Rough figures, taken from calculations and perturbed at random

approximate HSE06 gives Lu on Hf's site next to interstitial Li in monoclinic HfO2 [P21/c] a transition level above valence band (+1/0) of -0.35 eV.
approximate HSE06 gives the C<sub>Si</sub>–N<sub>C</sub> center in 3C-SiC [F-43m] a transition level above valence band (+1/0) of 1.8 eV.
approximate HSE06 gives the Sc<sub>Hf</sub>–Ta<sub>Hf</sub> center in monoclinic ordered Hf<sub>0.5</sub>Zr<sub>0.5</sub>O<sub>2</sub> [Pc] (ordered alloy structure) a transition level above valence band (0/-1) of 5.3 eV.